A fitted model's guesses for possibly hypothetical materials (not simulated directly)

[ML-r2SCAN+rVV10 with HSE06 band edges] Pb(001)/diamond-structured C(110): Schottky barrier to the conduction band = 4.09 eV
[ML-r2SCAN+D3] amorphous As25Al10Ga11Se54 (remark: a learned potential made the glass): formation energy per atom (ΔEf) = -0.35 eV/atom
[ML-r2SCAN+rVV10 with HSE06 band edges] rhombohedral Bi2Te3(0001) grown on BiBO3(011) [Pnma]: ΔEv (film relative to the substrate) = 0.92 eV
[ML-HSE06 with spin–orbit coupling] InAlP (93.75% In)/In0.75Al0.25As0.5P0.5 interface, pseudomorphic on In0.5625Al0.4375P(001) (remark: this method failed a lab check): ΔEc (second layer relative to the first layer) = 0.05 eV
[ML-r²SCAN] Al29Cu27Zr25Hf19 glass (at.%) (remark: a learned potential made the glass): formation energy per atom (E_form) = -0.22 eV/atom
[ML-r²SCAN] Cs3SiF7 (P4/mbm): effective mass of a hole (m*h) = 3.7 m0
[an ML model of an optimally tuned hybrid] PrAl2N3 (Cmc2_1) (remark: 4f levels left out): predicted VBM–CBM gap = 3.37 eV
[ML-r²SCAN] Ni3In (Pm-3m): ρ(300 K) = 10.8 uOhm cm
[ML-r²SCAN] Ti5Nb3 (P6_3/mcm): orientation-averaged linear expansion coefficient α(300 K) = 7.4 ppm/K
[ML-r²SCAN] Rh (rhodium), Y at infinite dilution: solution energy relative to the elemental solute = -1.12 eV
[ML-HSE06 with spin–orbit coupling] AlP/AlAs0.875P0.125 on GaP(001) (remark: this method failed a lab check): ΔEv (first layer relative to the second layer) = -0.65 eV
[ML-r²SCAN] Ba3Na4WCl2O7 (I4/mmm): compression modulus = 61 GPa